Surrogate-model predictions for possibly hypothetical materials (not simulated directly).

[an ML model of a dielectric-dependent hybrid + spin-orbit coupling] β-Al0.25In0.5Ga1.25O3–β-Al0.75In0.5Ga0.75O3 heterointerface, pseudomorphic on β-Ga2O3(001) (remark: this method failed a lab check): electron barrier from the first layer into the second = 0.24 eV
[an ML model of a dielectric-dependent hybrid + spin-orbit coupling] CaSnO3–BaSn0.5Zr0.5O3 heterointerface, pseudomorphic on K0.5Ag0.5Ta0.25Nb0.75O3(001) (remark: this method failed a lab check): electron barrier from the first layer into the second = 2.15 eV